Q: What does ML-r2SCAN give for the (010) PtCa2O4 surface [Pbam] (from the bulk band edges)?
A: The electron affinity is 3.1 eV.